Surrogate-model predictions

Formula & Space group & Case & Method & Remark & Result \\
\hline
monoclinic zirconium oxide & P2₁/c, monoclinic & vanadium interstitial neighboring a Ta dopant on a Zr site & ML-HSE06 & shallow levels aren't counted & (-1/-2) CTL above the VBM 5.16 eV \\
rock-salt MgO & - & complex of C on the O site and Mg in place of one O atom & surrogate HSE06 & shallow levels aren't counted & transition level above valence band (-3/-4) 6.3 eV \\
rhombohedral LaAlO3 & R-3c & C on O's site next to interstitial Li & surrogate HSE06 & shallow levels aren't counted & position of the 0/-1 level above the VBM 3.19 eV \\
sinoite (Si2N2O) & - & nearest-neighbour pair of W substituting for Si and Cl on the N sublattice & ML-estimated HSE06 & shallow levels aren't counted & thermodynamic -2/-4 level above the valence band 6.52 eV \\
cubic Y2O3 & - & Mg_Y substitutional defect paired with Zr on the Y sublattice at nearest-neighbour distance & surrogate HSE06 & shallow levels aren't counted & ε(0/-1) − E_V 5.36 eV \\
β-Ga2O3 & - & complex of Cl occupying one O site and Mo occupying one Ga site at nearest-neighbour separation & ML-HSE06 & shallow levels aren't counted & +4/+3 level, VBM-referenced 1.02 eV \\
cuprite Cu2O & - & carbon in place of one oxygen atom next to a chromium interstitial & surrogate HSE06 & shallow levels aren't counted & +1/0 level relative to the VBM 0.58 eV \\
θ-Al2O3 & - & Cr atom at an interstitial site beside substitutional N on the O sublattice & ML-estimated HSE06 & shallow levels aren't counted & 0/-1 level, VBM-referenced 5.67 eV \\
wurtzite BeO & - & O substituting for Be next to N at an interstitial site & ML-estimated HSE06 & shallow levels aren't counted & ε(0/-1) above the valence band maximum 4 eV \\
baddeleyite-type HfO2 & - & I replacing an O atom next to a Be atom at an interstitial site & ML-HSE06 & shallow levels aren't counted & transition level above valence band (+7/+5) 0.11 eV \\
zinc-blende GaP & - & Ca substituting for Ga paired with Cl at a P site & surrogate HSE06 & shallow levels aren't counted & thermodynamic charge transition level (0/-1) from the valence band 1.92 eV \\
wurtzite AlN & - & Co interstitial and Cl at a site normally held by N on neighbouring sites & ML-HSE06 & shallow levels aren't counted & position of the 0/-1 level above the VBM 5.32 eV \\
β-Si3N4 & - & titanium on the silicon site next to zirconium substituting for silicon & estimated HSE06 & shallow levels aren't counted & -2/-3 charge-state transition energy above the VBM 5.52 eV \\
zinc-blende InP & F-43m & nearest-neighbor pair of a chromium interstitial and manganese at an indium site & surrogate HSE06 & shallow levels aren't counted & +1/0 charge-state transition energy above the VBM 0.53 eV \\
hexagonal La2O3 & - & first-neighbour pair formed by the Cl_i defect and Ca at a site normally held by La & estimated HSE06 & shallow levels aren't counted & -1/-2 level, VBM-referenced 2.83 eV \\
silicon & - & Cl_Si-H_i complex & estimated HSE06 & shallow levels aren't counted & transition level above valence band (+1/0) 0.8 eV \\